Fe2RuIr intermetallic in P4/mmm, No. 123
functional: ML-r2SCAN meta-GGA
ε″(633 nm): 43.7

Hf3Mo2Zn intermetallic in Cmmm, No. 65
functional: ML-r2SCAN meta-GGA
ε″(633 nm): 15.4

Al11V9Pd intermetallic in P4/mbm, No. 127
functional: ML-r2SCAN meta-GGA
ε″(633 nm): 23.5

Mg2ZrTiCo4Au in P-4m2, No. 115
functional: ML-r2SCAN meta-GGA
ε″(633 nm): 24.6

ScZr3 in P63/mmc
functional: ML-r2SCAN meta-GGA
ε″(633 nm): 27.7

Ba2Ag5Ga4 intermetallic in Fmmm, No. 69
functional: ML-r2SCAN meta-GGA
ε″(633 nm): 16.3

Ga4Pd3Al16 intermetallic in P4/mmm, No. 123
functional: ML-r2SCAN meta-GGA
ε″(633 nm): 37.6

barium platinum silicide (BaPt2Si) in Pmmn, No. 59
functional: ML-r2SCAN meta-GGA
ε″(633 nm): 16.2

yttrium beryllium silicide (YBe4Si2) in P42/mnm, No. 136
functional: ML-r2SCAN meta-GGA
ε″(633 nm): 16.7

Ba2MgAu3Si4 in P-4m2
functional: ML-r2SCAN meta-GGA
ε″(633 nm): 11.9

Ti2IrNi2 in P4/mbm
functional: ML-r2SCAN meta-GGA
ε″(633 nm): 25.2

Pd2Ni4Al3 in Cmce
functional: ML-r2SCAN meta-GGA
ε″(633 nm): 18.4

Ni3OC2 in P63/mmc, No. 194
functional: ML-r2SCAN meta-GGA
ε″(633 nm): 13.0

zirconium niobium telluride (ZrNbTe2) in P21/c, No. 14
functional: ML-r2SCAN+rVV10
ε″(633 nm): 15.3

Ba3Th4Sr4 in Immm
functional: ML-r2SCAN meta-GGA
ε″(633 nm): 15.9

holmium iridium phosphide (HoIr2P2) in I4/mmm, No. 139
functional: ML-r2SCAN meta-GGA
ε″(633 nm): 16.8

Tb2ZrAl4Co in Pnma
functional: ML-r2SCAN meta-GGA
ε″(633 nm): 21.3

CrInW2 in R3m
functional: ML-r2SCAN meta-GGA
ε″(633 nm): 27.6

niobium iridium arsenide (Nb2Ir5As) in Pbam, No. 55
functional: ML-r2SCAN meta-GGA
ε″(633 nm): 29.7

mercury manganese iron oxide (Hg2MnFeO6) in Fm-3m, No. 225
functional: ML-r2SCAN+U
ε″(633 nm): 4.4

La4PTe2S in P2/m
functional: ML-r2SCAN+rVV10
ε″(633 nm): 2.6

S4Au2Ge in R-3m, No. 166
functional: ML-r2SCAN meta-GGA
ε″(633 nm): 4.2

Sm4SnAs2P in P2/m, No. 10
functional: ML-r2SCAN+rVV10
ε″(633 nm): 9.3

LaCu2Al3 intermetallic in P6/mmm, No. 191
functional: ML-r2SCAN meta-GGA
ε″(633 nm): 29.2

MgZr10Al8Ni4Pt2 in Pmm2, No. 25
functional: ML-r2SCAN meta-GGA
ε″(633 nm): 24.9

LaMg4Si5 in P4/mmm
functional: ML-r2SCAN meta-GGA
ε″(633 nm): 16.4

Sr3Y6CoNi2As6 in P-4m2, No. 115
functional: ML-r2SCAN meta-GGA
ε″(633 nm): 9.2

BaCuAuGe2 in I-4m2
functional: ML-r2SCAN meta-GGA
ε″(633 nm): 12.3

YNiRhGa2 intermetallic in I-4m2, No. 119
functional: ML-r2SCAN meta-GGA
ε″(633 nm): 15.3

LiCuAg2Se2O2 in R-3m
functional: ML-r2SCAN meta-GGA
ε″(633 nm): 2.5

Cs3Cu2PbBr9 in P-3m1
functional: ML-r2SCAN+rVV10
ε″(633 nm): 1.2

Ba2Ca3Rh2 intermetallic in C2/m, No. 12
functional: ML-r2SCAN meta-GGA
ε″(633 nm): 14.6